Surrogate-model predictions

ML-predicted HSE06 gives a Liᵢ-Fᵢ pair in baddeleyite-type hafnium dioxide a binding energy (positive if they attract) (Fermi level at mid-gap) of 0.67 eV.
ML-predicted HSE06 gives a Ta(Si)-C(N) pair in Si₂N₂O (disilicon dinitride oxide) (space group Cmc2₁, orthorhombic) a binding energy (positive if they attract) (Fermi level at mid-gap) of 1.37 eV.
ML-predicted HSE06 predicts that Cl on Si's site next to Zn on Si's site in diamond cubic Si (space group Fd-3m) has a binding energy (positive if they attract) (between neutral defects) of 3.49 eV.
ML-HSE06 predicts that a N(As)-Hf(Ga) pair in GaAs (gallium(III) arsenide) has a binding energy (positive if they attract) (Fermi level at mid-gap) of 0.26 eV.
surrogate r2SCAN gives migration of the Cr(Si)–Va(Si) pair in 4H-carborundum (space group P6₃mc, hexagonal) (singly negative) a migration barrier of 3.92 eV.
ML-predicted HSE06 predicts that a Ti(Ga)-Ca(Ga) pair in GaN (gallium(III) nitride) has a binding energy (positive if they attract) (Ca_Ga(0) + Ti_Ga(+1) → Ca_Ga–Ti_Ga(+1)) of 0.37 eV.
ML-estimated HSE06 predicts that a Zr(Ca)-Ge(Ca) pair in CaF₂ (calcium difluoride) (space group Fm3̄m, cubic) (remark: shallow levels aren't counted) has a transition level above valence band (0/-1) of 7.48 eV.
estimated r2SCAN gives Be migration by the vacancy mechanism in NiSi2 (space group Fm-3m) (fluorite-type, on Si's site, paired with a vacancy of Si) a migration barrier of 1.64 eV.
ML-HSE06 predicts that a Sc(Cu)-N(O) pair in Cu₂O (dicopper oxide) (space group Pn3̄m, cubic) (remark: shallow levels aren't counted) has a transition level above valence band (+1/0) of 1.74 eV.
ML-estimated HSE06 predicts that migration of the Cr interstitial in anatase titania (space group I4₁/amd, tetragonal) (net charge +4) has a migration barrier of 1.45 eV.
estimated HSE06 predicts that Fe on W's site next to a vacancy of W in 2H-WS2 (space group P63/mmc) has a binding energy (positive if they attract) (between neutral defects) of 0.38 eV.
ML-predicted r2SCAN gives Cr migration by the vacancy mechanism in Ru (space group P63/mmc) (hcp, on Ru's site, paired with a vacancy of Ru) a migration barrier of 2.19 eV.
ML-estimated r2SCAN predicts that migration of the As interstitial in diamond-cubic carbon (space group Fd3̄m, cubic) (triply positive) has a migration barrier of 4.01 eV.
estimated HSE06 predicts that a Va(Si)-Ca(Si) pair in quartz (silicon dioxide) (space group P3₂21, trigonal) has a binding energy (positive if they attract) (between neutral defects) of 4.19 eV.
surrogate HSE06 gives a Cu(Si)-B(Si) pair in zinc-blende SiGe (an ordered alloy) a binding energy (positive if they attract) (between neutral defects) of 0.24 eV.
ML-estimated HSE06 gives a N(O)-Mg(Sn) pair in rutile stannic oxide (space group P4₂/mnm, tetragonal) a binding energy (positive if they attract) (Mg_Sn(0) + N_O(0) → Mg_Sn–N_O(0)) of 1.71 eV.